Estimated by a model fitted to DFT

formula & symmetry & system & method & migration barrier [eV] \\
\hline
disilicon dinitride oxide & Cmc2$_{1}$, #36 & nitrogen-vacancy-assisted migration of nitrogen-site chlorine, orthorhombic, singly positive & ML-predicted r²SCAN & 4.62 \\
zinc telluride & - & vanadium hopping between interstitial positions, doubly positive & ML-estimated r²SCAN & 1.27 \\
hafnium dioxide & Pca2$_{1}$, #29 & palladium hopping between interstitial positions, polar orthorhombic, net charge +4 & estimated r²SCAN & 2.94 \\
ordered Hf$_{0.5}$Zr$_{0.5}$O$_{2}$ & Pc, #7 & tellurium hopping between interstitial positions, ordered ferroelectric, doubly positive & ML-estimated r²SCAN & 1.58 \\
CdTe & F-43m & Au migration by the interstitial mechanism, zinc-blende, charge +3 & ML-HSE & 0.91 \\
zinc(II) sulfide & F$\bar{4}$3m, #216 & lanthanum hopping between interstitial positions, zinc-blende, triply positive & ML-estimated r²SCAN & 1.29 \\
elemental silicon & - & silicon-vacancy-assisted migration of silicon-site palladium, singly negative & ML-estimated r²SCAN & 1.2 \\
lanthanum aluminum oxide & R$\bar{3}$c, #167 & hafnium hopping between interstitial positions, rhombohedral, net charge +4 & ML-estimated HSE & 2.3 \\
gallium(III) antimonide & - & tin hopping between interstitial positions, doubly negative & estimated r²SCAN & 0.94 \\
carborundum & F$\bar{4}$3m, #216 & silicon-vacancy-assisted migration of silicon-site nitrogen, 3C, doubly negative & surrogate r²SCAN & 5.46 \\
calcium difluoride & Fm$\bar{3}$m, #225 & gold hopping between interstitial positions, fluorite-type, singly positive & ML-predicted r²SCAN & 1.34 \\
titanium monocarbide & Fm$\bar{3}$m, #225 & helium hopping between interstitial positions, rock-salt & ML-predicted r²SCAN & 1.02 \\
gallium(III) nitride & - & rhenium hopping between interstitial positions, triply positive & estimated r²SCAN & 2.03 \\
zinc(II) selenide & - & titanium hopping between interstitial positions, net charge +4 & ML-HSE & 1.73 \\
Y3Al5O12 & Ia-3d & As migration by the interstitial mechanism, garnet, charge +3 & ML-predicted r²SCAN & 1.22 \\
GaP & F-43m & Mo migration by the interstitial mechanism, zinc-blende, charge 0 & ML-predicted HSE & 1.44 \\